# ML estimates for real and hypothetical materials

trigonal zirconium ditelluride (0001) deposited on rock-salt magnesium oxide (100), lattice match 2 by ML-r2SCAN+rVV10 → dipole-induced potential shift at the interface 0.30 eV
rhombohedral GST124 (0001) deposited on hexagonal gallium nitride (11-20) by ML-r2SCAN+rVV10 → dipole-induced potential shift at the interface -0.58 eV
R-3m RbTmS2(0001) on Pm-3m BaSnO3(100), fit 2 by ML-r2SCAN+rVV10 → dipole-induced potential shift at the interface -2.75 eV
Fm-3m LaSb(100) on I41/a HfGeO4(001) by ML-r2SCAN+rVV10 → dipole-induced potential shift at the interface -0.26 eV